crystal & method & ΔG$_{seg}$ at grain boundaries [eV] \\
\hline
selenium in silver at 400 K & ML-r2SCAN & -0.4 \\